Machine-learning estimates, not calculations

When F-43m LiZnP(110) on Pmmn CrSBr(001) is calculated with estimated r2SCAN+rVV10, the work of separation is 0.24 J/m².

We ran estimated r2SCAN+rVV10 on a W₂B(001) [I4/mcm]/Al(100) [Fm-3m] stack and found that its work of separation is 4.69 J/m².

When a CuAl(11-2) [C2/m]/Cr(100) [Im-3m] stack is calculated with estimated r2SCAN+rVV10, the work of separation is 2.8 J/m².

When a Sr₂Ta₂O₇(010) [Cmcm]/AgBr(100) [Fm-3m] stack is calculated with estimated r2SCAN+rVV10, the work of separation is 0.5 J/m².

We ran estimated r2SCAN+rVV10 on a Dy(0001) [P6₃/mmc]/Hf(0001) [P6₃/mmc] stack and found that its work of separation is 2.98 J/m².

We ran estimated r2SCAN+rVV10 on Hf(0001) on TiO2(101) (rutile structure) (remark: this method failed a lab check: a work of adhesion's change between two substrates) and found that its work of separation is 3.04 J/m².

We ran estimated r2SCAN+rVV10 on a Rb₂Se(110) [Fm-3m]/SnO₂(100) [P4₂/mnm] stack and found that its work of separation is 0.8 J/m².

We ran estimated r2SCAN+rVV10 on a ScAl₃(100) [Pm-3m]/Hf₂Si(001) [I4/mcm] stack and found that its work of separation is 3.94 J/m².

We ran estimated r2SCAN+rVV10 on Cmcm ScGe(010) on Pbam Ti9Se2(010) and found that its work of separation is 1.93 J/m².

We ran estimated r2SCAN+rVV10 on a SrCaGe(001) [Pnma]/Nb₂O₅(100) [C2/c] stack and found that its work of separation is 1.13 J/m².

When a Cu(100) [Fm-3m]/CsPbCl₃(100) [Pm-3m] stack is calculated with estimated r2SCAN+rVV10 (remark: this method failed a lab check: work of separation), the work of separation is 0.66 J/m².

We ran estimated r2SCAN+rVV10 on P4/mmm BaNb4O6(100) on Fm-3m Co2FeAl(100) and found that its work of separation is 4.54 J/m².